Approximate values from a learned model for materials that may not exist.

1. CuGa5S8 [F-43m, cubic]: ML-r2SCAN with spin–orbit coupling valence-band spin-splitting coefficient α 0.0777 eV Å
2. H16K14N10O8Se2 [P-1, triclinic]: ML-r2SCAN with spin–orbit coupling valence-band spin-splitting coefficient α 0.0000 eV Å
3. C10H6N2O4S [P-1]: ML-r2SCAN with spin–orbit coupling valence-band spin-splitting coefficient α 0.0000 eV Å
4. Br5Cs6F10Sc3 [P4/mmm, tetragonal]: ML-r2SCAN with spin–orbit coupling valence-band spin-splitting coefficient α 0.0000 eV Å